Crystal, Method, Remark, Formation energy [eV/atom]
(ZnO)0.701(Ga2O3)0.201(In2O3)0.097 glass, ML-r2SCAN+rVV10, a learned potential made the glass, -1.74
amorphous P58Zr42, ML-DFT-r2SCAN, a learned potential made the glass, -1.05
Sb9Te91 glass, ML-r2SCAN+rVV10, a learned potential made the glass, 0.10
"C51H49 glass (at.%, density 1.435 g/cm³)", ML-r2SCAN+rVV10, a learned potential made the glass, 0.05
22.6Sc2O3·20.2Nb2O5·38.7TiO2·18.5Ta2O5 glass, ML-r2SCAN+rVV10, a learned potential made the glass, -3.24
amorphous Hf42Ta25Zr19Si14 oxide, ML-r2SCAN+rVV10, a learned potential made the glass, -3.40
46.9HfO2·41.3ZrO2·11.7Ta2O5 glass, ML-r2SCAN+rVV10, a learned potential made the glass, -3.55
78SnO2·10ZnO·8GeO2·4PbO glass, ML-r2SCAN+rVV10, a learned potential made the glass, -1.72
amorphous Si35Sr30Al21Mg14 oxynitride with 8% N, ML-r2SCAN+rVV10, a learned potential made the glass, -3.01
30.5B2O3·22.1Al2O3·30.5ZnO·16.8CaO glass, ML-r2SCAN+rVV10, a learned potential made the glass, -2.68
Sb21Te23Se56 glass, ML-r2SCAN+rVV10, a learned potential made the glass, -0.04
59.5HfO2·23.8ZrO2·8.1Sc2O3·8.6SrO glass, ML-r2SCAN+rVV10, a learned potential made the glass, -3.72
amorphous Hf52Mg33La15 oxynitride with 50% N, ML-r2SCAN+rVV10, a learned potential made the glass, -2.46
amorphous Cr27Ge22Ta33Se18, ML-r2SCAN+rVV10, a learned potential made the glass, -0.12
Hf53Sb27Te20 glass, ML-r2SCAN+rVV10, a learned potential made the glass, -0.46
amorphous Zr46Al37Sc17 oxide, ML-r2SCAN+rVV10, a learned potential made the glass, -3.54
46Ta2O5·27.7SiO2·26.3TiO2 glass, ML-r2SCAN+rVV10, a learned potential made the glass, -3.05
Bi69Sb15Te11S5 glass, ML-r2SCAN+rVV10, a learned potential made the glass, -0.01
Zr16Hf6B68H10 glass (density 2.475 g/cm³), ML-r2SCAN+rVV10, a learned potential made the glass, -0.27
46.2Al2O3·46.2SrO·7.7K2O glass, ML-r2SCAN+rVV10, a learned potential made the glass, -3.17
non-crystalline Co61Ta28Hf11, ML-DFT-r2SCAN, a learned potential made the glass, -0.02
32.8Al2O3·47.3TiO2·19.8Nb2O5 glass, ML-r2SCAN+rVV10, a learned potential made the glass, -3.13
non-crystalline Co78Cr4B18, ML-DFT-r2SCAN, a learned potential made the glass, 0.07
Ge33Si18Te34Se15 glass, ML-r2SCAN+rVV10, a learned potential made the glass, 0.00